Approximate values: calculated results with some random noise added.

Density functional theory with approximate r2SCAN+rVV10 with HSE06 band edges puts the Ec(film) - Ec(substrate) for InS (010) [Pnnm] with a BaSi2O5 (100) [Pnma] overlayer at 4.79 eV.
The approximate r2SCAN+rVV10 with HSE06 band edges prediction for the Ec(film) - Ec(substrate) of HoNiSb (110) [F-43m] with a HfPdSn (110) [F-43m] overlayer (remark: 4f levels left out) is 0.6 eV.
Approximate r2SCAN+rVV10 with HSE06 band edges predicts the Ec(film) - Ec(substrate) for BaMg2Sb2 (0001) [P-3m1] with a BaTiF6 (11-20) [R-3m] overlayer to be -0.7 eV.
Within approximate r2SCAN+rVV10 with HSE06 band edges, the Ec(film) - Ec(substrate) for Cm AlGa3N4(010) [wurtzite (11-20)] on Pnma LaInO3(110) comes to about 0.9 eV.
The approximate r2SCAN+rVV10 with HSE06 band edges prediction for the Ec(film) - Ec(substrate) of GaAs (110) [F-43m] with an IrF3 (10-14) [R-3c] overlayer is 1.71 eV.
The approximate r2SCAN+rVV10 with HSE06 band edges functional places the Ec(film) - Ec(substrate) for ZnAs2 (100) [P21/c] with an AlP (100) [F-43m] overlayer at 0.3 eV.
If approximate r2SCAN+rVV10 with HSE06 band edges is used for PbTiO3 (100) [P4mm] with a TlBr (100) [Pm-3m] overlayer, the resulting Ec(film) - Ec(substrate) is -1.06 eV.
Result for Pnma GeSe(100) on Cmc21 Si2N2O(110), approximate r2SCAN+rVV10 with HSE06 band edges level, Ec(film) - Ec(substrate): -3.17 eV.
Q: What is the approximate r2SCAN+rVV10 with HSE06 band edges Ec(film) - Ec(substrate) for SrGeTeO6 (11-22) [P312] with a GeS (100) [Pnma] overlayer? A: about 0.34 eV.
The approximate r2SCAN+rVV10 with HSE06 band edges value of the Ec(film) - Ec(substrate) for ZnSb (100) [Pbca] with a ZnSe (100) [F-43m] overlayer is about 0.0 eV.
The short answer is that the approximate r2SCAN+rVV10 with HSE06 band edges Ec(film) - Ec(substrate) for P3121 BaZnO2(10-10) on P63/mmc InGaO3(0001) is about 1.6 eV.
In approximate r2SCAN+rVV10 with HSE06 band edges, the Ec(film) - Ec(substrate) associated with CuGaSe2 (101) [I-42d] with a Cu2HgSiSe4 (010) [Pmn21] overlayer is -1.13 eV.
The Ec(film) - Ec(substrate) that approximate r2SCAN+rVV10 with HSE06 band edges assigns to P42/nmc ZrO2(100) on F-43m GaP(100) is about 0.18 eV.
The approximate r2SCAN+rVV10 with HSE06 band edges data give the Ec(film) - Ec(substrate) for SrPo (100) [Fm-3m] with a Fe2O3 (10-11) [R-3c] overlayer as about -0.88 eV.
